Note: every value here is a machine-learned estimate of the named method's result; none was calculated or measured. Some random noise has been added.

For Fe at an interstitial site in the first coordination shell of Zn substituting for Si in Si, we find the estimated HSE06 pair binding energy (energy of the isolated neutral defects minus that of the neutral pair) to be about 2.13 eV.
As for a single Al interstitial adjacent to one W atom in an interstitial position in SiGe (F-43m), the binding energy (energy released when two neutral defects form a neutral pair) with estimated HSE06 comes out at 0.76 eV.
In the case of one Ru atom in place of a host Si atom immediately neighbouring the Sc_i defect in silicon, the neutral-pair binding energy from estimated HSE06 is about 1.8 eV.
The interstitial binding energy (relative to the existing neutral cluster and a distant neutral interstitial, positive if bound) obtained with estimated HSE06 for an extra Sc atom between lattice sites held at the dopant-decorated vacancy In2V in silicon is about 2.1 eV.
Using estimated HSE06, we find that the total binding energy (energy released on assembling the neutral cluster from isolated neutral defects) for the dopant-decorated vacancy BMg3V in Si is 5.27 eV.
Estimated HSE06 predicts the association energy (energy released on pairing, with all species neutral) for the 1NN complex of substitutional Ga with one N atom in an interstitial position in silicon to be 1.1 eV.
Question: For SiGe, ordered as zinc blende (the real alloy is random) with vanadium at an interstitial site sitting right next to a single Mn atom replacing Si, what is the binding energy (drop in energy from two distant neutral defects to one neutral pair) in estimated HSE06? Answer: 2.8 eV.
Note that the estimated HSE06 binding energy (energy released when two neutral defects form a neutral pair) for SiGe, ordered as zinc blende (the real alloy is random) with one Re atom in place of a host Ge atom sitting right next to a single Ga atom replacing Si is 0.1 eV.
Property: full dissociation energy (cost of separating the cluster into a vacancy and individual dopants, all neutral); system: the vacancy-dopant cluster C2InV in Si (Fd-3m); estimated HSE06 value: 2.69 eV.
For Ge (Fd-3m) containing one O atom in an interstitial position attached to the vacancy-dopant cluster AlV, we find the estimated HSE06 interstitial trapping energy (energy before capture minus energy after, neutral charge states throughout) to be 2.52 eV.
In the estimated HSE06 description of the nearest-neighbour pair of an interstitial Au atom and one Sc atom in place of a host Si atom in Si, the pair dissociation energy (energy needed to split the neutral pair into isolated neutral defects) is 2.98 eV.
With estimated HSE06, the interstitial trapping energy (energy before capture minus energy after, neutral charge states throughout) for the complex formed when one Ni atom in an interstitial position joins a dopant-vacancy complex of composition MgV in germanium is 1.8 eV.
The estimated HSE06 data give the overall cluster binding energy (all species neutral, positive when more stable than the fully separated parts) for the Be2GaV complex in Ge as about 2.12 eV.
Property: capture energy (drop in energy on adding one neutral interstitial to the neutral cluster); system: an extra Mn atom between lattice sites trapped by a vacancy with three Al on neighbouring lattice sites in Ge; estimated HSE06 value: about 2.55 eV.
Checked the estimated HSE06 binding energy (energy released when two neutral defects form a neutral pair) for a complex of Ni at a site normally held by Ge and the Al-on-Ge substitution at nearest-neighbour separation in Ge (Fd-3m) and got about 0.31 eV.
If estimated HSE06 is used for the defect in silicon made by adding one Cl atom in an interstitial position to a vacancy whose nearest neighbours include two Ga (remark: all defects neutral), the resulting incremental interstitial binding energy is 4.4 eV.
With the estimated HSE06 functional, the binding energy (cost of moving the two defects far apart, all species neutral) for the 1NN complex of Ba occupying one Ge site with Co at an interstitial site in SiGe (F-43m) works out to 2.2 eV.
At the estimated HSE06 level, the interstitial-to-cluster binding energy for vanadium at an interstitial site trapped by a complex of one vacancy and three Te on adjoining lattice sites in Si (Fd-3m) (remark: all defects neutral) is 1.57 eV.
